Approximate values: calculated results with some random noise added.

If you need the energy change on segregation from the bulk for the Si0.5Ge0.5/amorphous Ti0.50(Si,Ge)0.50 interface (sample 2) with P in place of Si at site 1 of layer 3 (neighboring atoms: 2 Ge and 2 Si), approximate HSE06 with spin–orbit coupling gives about -0.8 eV.
With exchange and correlation described by approximate r²SCAN (VASP, relaxed), the energy change on segregation from the bulk for a-Ti0.50(Si,Ge)0.50/Si0.5Ge0.5 (contact sample 2, dopant: Sb on Ge, plane 4, site 3, NN: 1 Ge, 3 Si) is -0.59 eV.
Turning to B substituting for Si in plane 3 (site 1, 4 Si neighbors) at the a-Ti0.50Si0.50/Si interface, sample 21, the approximate r²SCAN (VASP, relaxed, k points: 6) energy change on segregation from the bulk amounts to -0.52 eV.
Here the energy change on segregation from the bulk for a-Ti0.33(Si,Ge)0.67/Si0.5Ge0.5 (contact sample 4, dopant: Se on Ge, plane 5, site 3, NN: 1 Ge, 3 Si) is given by approximate r²SCAN (Ansatz, on VASP's structure, k points: 4) as about -0.17 eV.
The approximate r²SCAN (VASP, relaxed) result for the energy change on segregation from the bulk of a-Ti0.50Si0.50/Si contact sample 7 with interstitial C in the film (site 1, neighbors: 2 Ti, 2 Si) is -1.20 eV.
Property: energy change on segregation from the bulk; system: Ga in a void of the film (site 1, with 3 Ge and 2 Si as neighbours) at a contact of amorphous Ti0.50(Si,Ge)0.50 on Si0.5Ge0.5, sample 15; approximate r²SCAN (VASP, relaxed) value: about -0.41 eV.
Approximate r²SCAN (VASP, relaxed, spin orbit: False) energy change on segregation from the bulk for the Si0.5Ge0.5/amorphous Ti0.50(Si,Ge)0.50 interface (sample 7) with In in place of Si at site 1 of layer 1 (neighboring atoms: 2 Ge and 2 Si): about -0.63 eV.
In this work, the energy change on segregation from the bulk for Al substituting for Ge in plane 1 at the interface of amorphous Ti0.50(Si,Ge)0.50 on Si0.5Ge0.5 (site 4, with 3 Ti, 2 Ge and 1 Si neighbors, sample 9) at the approximate r²SCAN (VASP, relaxed, k points: 4) level is about -0.57 eV.
